Output of a DFT surrogate for real and hypothetical materials:

With ML-r²SCAN, we obtain for Ge and Zr on each other's sites in Zr5Ge2 (Ibam) (charge: 0) an energy to exchange two nearby atoms of 2.52 eV.

With ML-r²SCAN, we obtain for the (100) surface of Ca2SnHgGeP8 (P21, no. 4) a surface energy of 0.51 J/m2.

Calculations on CaPa2F11 (Ibam) with ML-r²SCAN yield a shear modulus of 33.8 GPa.

With ML-r²SCAN, we obtain for the CdZnTe2(110)–NbSn2 interface an interface energy of 0.84 J/m².

With an ML model of a dielectric-dependent hybrid + spin-orbit coupling, we obtain for an AgNbO3/Sr0.5Ca0.5Sn0.75Ge0.25O3 heterostructure, coherently strained to (001)-oriented CaTiO3 (remark: this method failed a lab check) a hole barrier from the first layer into the second of 1.72 eV.

Calculations on Zn2Ni15Sn3Ge10 (Pnma, no. 62) with ML-r²SCAN yield a resistivity at 300 K of 26.3 μΩ cm.

With ML-r²SCAN, we obtain for CaMn3Zn22Ge2Pt (P4/mmm, no. 123) a formation energy of -0.13 eV/atom.

With ML-HSE06 + spin-orbit coupling, we obtain for an InGaP (37.5% In)/Ge heterostructure, coherently strained to (001)-oriented In0.3125Ga0.6875As (remark: this method failed a lab check) a hole barrier from the first layer into the second of -0.87 eV.